Estimates, from a fitted model

Each compound, then its ML-estimated highest Γ-point phonon frequency [THz]
MgSeO4 [Cmcm]: 29.6
Ba3Dy2S6: 9.28
Na2Tl9As5Se16: 8.32